# Surrogate-model predictions for possibly hypothetical materials (not simulated directly)

BaBi(ScO₃)(TeO₃) in R3, no. 146 was studied in ML-DFT-r2SCAN, where its heat of formation equals -2.26 eV atom⁻¹.
Antisite Fe on the In sublattice (Fe_{In}) in AgFe₂InS₄ in I4̄2m, no. 121 was studied in ML-r2SCAN+rVV10 with HSE06 band edges (remark: further charges may be stable), where its (0/-1) CTL above the VBM equals 1.21 eV.
MoCuZn₂ in P4/mmm, no. 123 was studied in ML-DFT-r2SCAN, where its bulk elastic modulus equals 163 GPa.
Within ML-r2SCAN+rVV10, cubic SrF₂(111)/monoclinic TiO(201̄) (remark: this method failed a lab check) is found to have a work of separation of 0.98 J/m2.
CaLa₇Ag₂Ge₆As₄ (202̄5) in R3m, no. 160 was studied in ML-DFT-r2SCAN, where its surface formation energy equals 0.89 J/m2.
Within ML-DFT-r2SCAN, largely disordered TiZr on top of a-HfO₂ (remark: a learned potential made the glass; this method failed a lab check) is found to have an effective metal work function of 3.58 eV.
Within ML-r2SCAN with HSE06 band edges, a VP/3C-SiC(110) Schottky contact (remark: this method failed a lab check) is found to have an n-type SBH of 0.50 eV.
the junction between β-Al₀.₅Ga₁.₅O₃ and β-Al₁.₂₅In₀.₅Ga₀.₂₅O₃, strained to β-Ga₂O₃ (2̄01) was studied in an ML model of a dielectric-dependent hybrid+SOC (remark: this method failed a lab check), where its ΔEc (second layer relative to the first layer) equals 0.29 eV.
Ca3Er4O9 in R32 was studied in ML-DFT-r2SCAN (remark: without LO-TO splitting), where its ω_max(Γ) equals 669 1/cm.
Within ML-r2SCAN+rVV10, Sr3Ir2Sb3 in Cmcm is found to have a heat of formation of -0.79 eV atom⁻¹.
a-Ge-Te-Sb-Si (27 at.% Te, 21 at.% Sb and 17 at.% Si, balance Ge) was studied in ML-r2SCAN+rVV10 (remark: a learned potential made the glass), where its mass per unit volume equals 5.16 g/cc.
Within ML-DFT-r2SCAN, a-GaAlLaON (25.1 at.% Ga, 10.7 at.% Al, 5.4 at.% La, 52.9 at.% O and 5.9 at.% N) (remark: a learned potential made the glass) is found to have a ΔEf of -2.51 eV atom⁻¹.
Within ML-r2SCAN+U, sodium nickel fluoride (NaNiF₃) in Pnma, no. 62 is found to have a heat of formation of -2.61 eV atom⁻¹.
Al₃Ga₄Hg₂SbTe₁₄ in I4̄, no. 82 was studied in ML-r2SCAN and r2SCAN+rVV10, where its electronic part of the relative permittivity (εel) equals 10.1.
Within ML-DFT-r2SCAN, YAlTeO₆ in P3̄1c, no. 163 is found to have an average electron effective mass of 0.65 m_0.
Within ML-DFT-r2SCAN, Al₃Zn₂AgB₄O₁₃ in P2/c, no. 13 is found to have a bulk elastic modulus of 157 GPa.
CaSc₂Fe₃ in I422, no. 97 was studied in ML-DFT-r2SCAN, where its estimated band gap equals 0.00 eV.
Within ML-r2SCAN+rVV10, Sc₂InP (1 1 1) in Cmcm, no. 63 is found to have a vacuum work function of 3.95 eV.
Y₃Mg₃Zr₃Sc₃Zn₄ in Pc, no. 7 was studied in ML-DFT-r2SCAN, where its modulus of rigidity equals 33.4 GPa.
Ta₂NiO₄Se₂ in C2/m, no. 12 was studied in ML-DFT-r2SCAN, where its bulk elastic modulus equals 72 GPa.
Within ML-r2SCAN+U, VPO₄·2H₂O in P2₁/c, no. 14 (remark: without LO-TO splitting) is found to have an ω_max(Γ) of 3422 1/cm.
Tl₃YO₆ in P2₁/m, no. 11 was studied in ML-DFT-r2SCAN, where its hole effective mass equals 2.38 m_0.
the junction between Y₀.₅Bi₀.₅LuO₃ and KNb₀.₅Sb₀.₅O₃, strained to BaHf₀.₇₅Sn₀.₂₅O₃ (001) was studied in an ML model of a dielectric-dependent hybrid+SOC (remark: this method failed a lab check), where its ΔEv (first layer relative to the second layer) equals 0.94 eV.
InGa3O6 in Cm was studied in ML-r2SCAN+rVV10 (remark: without LO-TO splitting), where its ω_max(Γ) equals 768 1/cm.